These calculated values have been blurred a little, so none is exact

With approximate HSE06, we obtain for the first-neighbour pair formed by La occupying one Al site and a single Zr atom replacing Al in α-Al2O3 a defect-pair binding energy for La_Al(0) + Zr_Al(0) → La_Al–Zr_Al(0) of 0.31 eV.